At the ML-r2SCAN level, a V_Sc⁰ center in rhombohedral ScAl3 [R-3m] (in the scandium-rich limit) shows a formation energy of 2.51 eV.

At the ML-HSE06 level, rhombohedral NiWF6 [R-3] shows an electronic permittivity of 2.45.

According to ML-r2SCAN, a (21-31) slab of rhombohedral ordered Ba0.75Ca0.25Al2 [R32] has a surface energy of 0.73 J/m2.

At the ML-r2SCAN with HSE06 band edges level, Ta on Ca's site in Sr2CaWO6 [P21/c] (remark: further charges may be stable) shows a transition level above valence band (0/-1) of 4.45 eV.